Surrogate-model predictions

wurtzite AlN, complex of chlorine replacing a nitrogen atom and the nitrogen vacancy by estimated HSE06 -> stabilization energy of the pair in Cl_N(+1) + v_N(-1) → Cl_N–v_N(0) 2.32 eV
SnO2, Fe_int(+4), rutile by ML-estimated HSE06 -> migration barrier 1.11 eV